CaScAu4 (F-43m); ML-r2SCAN; bulk modulus B 105 GPa
Ca7Al4FeAg9Sn (Cmc21); ML-r2SCAN; bulk modulus B 56 GPa
Sc6Ir7Al16 (Fm-3m); ML-r2SCAN; bulk modulus B 151 GPa
RuRhAl2 (Fm-3m); ML-r2SCAN; bulk modulus B 222 GPa
Sr3Ca3Au4 (Amm2); ML-r2SCAN; bulk modulus B 38 GPa
La9Y3Co4Si4S28 (P63); ML-r2SCAN; bulk modulus B 69 GPa
Zn4RuIr2Sn (R-3m); ML-r2SCAN; bulk modulus B 184 GPa
La5GaAl2 (I4/mcm); ML-r2SCAN; bulk modulus B 40 GPa
YZn5 (Cm); ML-r2SCAN; bulk modulus B 84 GPa
MnCuMo2O6 (C2/c); ML-r2SCAN; bulk modulus B 117 GPa
ZrTa2Rh (P4mm); ML-r2SCAN; bulk modulus B 188 GPa
CoFeO3 (R-3); ML-r2SCAN; bulk modulus B 230 GPa
Hf5Ta4O (P-3m1); ML-r2SCAN; bulk modulus B 157 GPa
InGe3N3 (P63mc); ML-r2SCAN; bulk modulus B 78 GPa
Y2Co2Si2C (C2/m); ML-r2SCAN; bulk modulus B 126 GPa
ZrSiCu (Pmma); ML-r2SCAN; bulk modulus B 152 GPa
SrCa (Pmmn); ML-r2SCAN; bulk modulus B 13 GPa
Rb2Zn3(SO4)4 (P21/c); ML-r2SCAN; bulk modulus B 43 GPa
Y6Si2PSe3 (C2/m); ML-r2SCAN; bulk modulus B 77 GPa
YCoMgGe4 (P4/mmm); ML-r2SCAN; bulk modulus B 88 GPa
FeIr3Ga2 (P-3m1); ML-r2SCAN; bulk modulus B 248 GPa
Sr4AgRh3 (Pmm2); ML-r2SCAN; bulk modulus B 40 GPa
Al2MgZr2 (P-3m1); ML-r2SCAN; bulk modulus B 88 GPa
CuMg2Ta2S8 (P4/m); ML-r2SCAN; bulk modulus B 43 GPa
Ba2Mg6PdGa (R-3m); ML-r2SCAN; bulk modulus B 35 GPa
Er8AsTe4S3 (R-3m); ML-r2SCAN+rVV10; bulk modulus B 82 GPa
filled skutterudite BaFe4As12; ML-r2SCAN; bulk modulus B 104 GPa
Sr3Ca3Zr10S2 (P63/mcm); ML-r2SCAN; bulk modulus B 53 GPa
Ba4CaAl5B (P-6m2); ML-r2SCAN; bulk modulus B 29 GPa
TlIr2Ga3 (Cmcm); ML-r2SCAN; bulk modulus B 118 GPa
LaY3Mo (Cm); ML-r2SCAN; bulk modulus B 43 GPa
LiRe6O15 (Pmc21); ML-r2SCAN; bulk modulus B 189 GPa